Q: What does ML-r2SCAN give for Cu2PtGa (space group P4/mmm)?
A: The plasma energy is 6.7 eV.

Q: What does ML-r2SCAN give for cubic ThHfCoNi (space group F-43m)?
A: The plasma energy is 4.3 eV.

Q: What does ML-r2SCAN give for hexagonal Lu8Ti8SiSnSb2S2 (space group P-6m2)?
A: The plasma energy is 1.8 eV.

Q: What does ML-r2SCAN give for orthorhombic AgSn4 (space group Ccce)?
A: The plasma energy is 6.2 eV.

Q: What does ML-r2SCAN+rVV10 give for trigonal Li3AmUAs3P (space group P-3m1)?
A: The plasma energy is 1.6 eV.

Task: estimate the ML-r2SCAN result for rhombohedral Al14Ag12Ge7Pt6 (space group R-3m).
Answer: plasma energy 4.1 eV

Task: estimate the ML-r2SCAN result for FeNi9Sn2 (space group P4/mmm).
Answer: plasma energy 2.7 eV

Q: What does ML-r2SCAN give for YMo6S8 (space group R-3)?
A: The plasma energy is 1.5 eV.

Q: What does ML-r2SCAN give for hexagonal Mg3Au2Sn3 (space group P-62m)?
A: The plasma energy is 6.5 eV.

Task: estimate the ML-r2SCAN result for Ca3La2Bi3O14 (space group R3).
Answer: plasma energy 0.7 eV

Task: estimate the ML-r2SCAN result for trigonal Mg12Mo5Au18 (space group P-31m).
Answer: plasma energy 3.4 eV

Q: What does ML-r2SCAN give for Mg2InGa3 (space group P4/mmm)?
A: The plasma energy is 9.0 eV.

Q: What does ML-r2SCAN give for monoclinic Ba12Ir2Au5 (space group C2/m)?
A: The plasma energy is 1.6 eV.

Q: What does ML-r2SCAN give for tetragonal MgHfPd4Zn2 (space group P4/mmm)?
A: The plasma energy is 5.6 eV.

Q: What does ML-r2SCAN give for SrAuSi (space group P213)?
A: The plasma energy is 2.2 eV.

Task: estimate the ML-r2SCAN result for monoclinic Ti6SbO2N3 (space group C2/m).
Answer: plasma energy 3.1 eV

Task: estimate the ML-r2SCAN result for orthorhombic Mn4Pt3Rh9 (space group Fdd2).
Answer: plasma energy 2.9 eV

Q: What does ML-r2SCAN give for YMg13Al7Ag9 (space group P42/mmc)?
A: The plasma energy is 4.3 eV.

Task: estimate the ML-r2SCAN result for triclinic La3In2Te3Pd2Rh (space group P1).
Answer: plasma energy 1.6 eV

Q: What does ML-r2SCAN, from the Fermi surface give for monoclinic Sc5ZrN6 (space group C2/m)?
A: The ⟨ωp⟩ is 4.3 eV.

Q: What does ML-r2SCAN give for orthorhombic Ti2Rh5Ir (space group Pbam)?
A: The plasma energy is 5.2 eV.

Task: estimate the ML-r2SCAN result for cubic Ti3Al34Ag3 (space group Pm-3m).
Answer: plasma energy 3.7 eV

Task: estimate the ML-r2SCAN result for orthorhombic Li2Sm2Ge3 (space group Cmcm).
Answer: plasma energy 2.0 eV

Q: What does ML-r2SCAN give for orthorhombic Ba6SrLa2Ga4Cu (space group Pmmm)?
A: The plasma energy is 1.9 eV.